formula; space group; functional; estimated band-gap energy (incl. SOC) [eV]
rhombohedral La8GeSb3Te4; R-3m, rhombohedral; ML-r2SCAN+rVV10; 0.00
tetragonal Pd9IrSb2; P4/mmm, tetragonal; ML-r2SCAN meta-GGA; 0.00